Estimated by a model fitted to DFT

- Ti2O(0001) [P-3m1]/FeNi3(111) [Pm-3m]: surrogate r2SCAN+rVV10 work of separation (WoS) 5.63 J/m²